Estimated by a model fitted to DFT

crystal	system	theory	remark	result
β-Ga2O3	complex of substitutional Mo on the Ga sublattice and a Mo atom occupying a Ga site	surrogate HSE06	shallow levels aren't counted	+3/+2 ionization level above the VBM 1.71 eV
alpha-quartz SiO2	nearest-neighbor pair of interstitial H and substitutional Nb on the Si sublattice	estimated HSE06	shallow levels aren't counted	position of the +2/+1 level above the VBM 3.28 eV